A fitted model's guesses (not calculations):

lithium silver indium telluride (LiAgIn2Te4) in I-4, No. 82, (100) face by ML-BEEF-vdW, on RPBE's structures => OH adsorption energy (BEEF-vdW) 0.15 eV
Pd8Au7In3 intermetallic in Cmmm, No. 65, (201) face by ML-RPBE => CO adsorption energy (RPBE) -1.04 eV
PtSb/3C-SiC(110) Schottky contact by ML-r2SCAN with HSE06 band edges (remark: this method failed a lab check) => Ec − EF at the interface 0.69 eV
interface between a-Sc0.7Si0.3O1.65 and 1L WSe2 by ML-r2SCAN with hybrid band edges (remark: a learned potential made the glass; this method failed a lab check) => barrier height for electrons going from WSe2 to Sc0.7Si0.3O1.65 1.90 eV
Y4IrIn3 intermetallic in P4/mmm, No. 123, Ir–In antisite pair, charge: 0 by ML-r2SCAN => formation energy of a pair of neighbouring anti-site defects 1.04 eV
NiAl(110) contact to 1L GeSe by ML-r2SCAN+rVV10 => work per unit area to rigidly separate the interface 1.50 J/m^2
lanthanum ruthenium germanide (La5RuGe2) in Pbam, No. 55, (010) face by ML-r2SCAN => E_vac − EF 2.60 eV
potassium thallium copper bromide (K3Tl3CuBr8) in R-3m, No. 166 by ML-HSE06 => predicted band-gap energy 1.04 eV
adamite (Zn2AsO5H), H_{i} center by ML-HSE06 (remark: further charges may be stable) => transition level ε(0/+) measured from the VBM 3.85 eV
crystalline Ru3Ir deposited on a-HfO2 by ML-r2SCAN (remark: a learned potential made the glass) => unrelaxed Wad 1.55 J/m^2
amorphous Si63Al30Sr7 oxide by ML-HSE06 (remark: a learned potential made the glass) => predicted gap with tail states 5.72 eV
barium aluminum arsenide (Ba3Al3As5) in R-3c, No. 167, Mo_{As} center, Δμ at the growth limit of lowest defect ΔHf by ML-r2SCAN+rVV10 with HSE06 band edges (remark: further charges may be stable) => formation energy (EF = Eg/2) 2.79 eV